Values estimated by a neural network for materials that may not exist (not first-principles results):

[ML-r2SCAN+rVV10 with HSE06 band edges] monolayer germanium selenide supported on platinum (111) (remark: this method failed a lab check): n-type Schottky barrier = 1.04 eV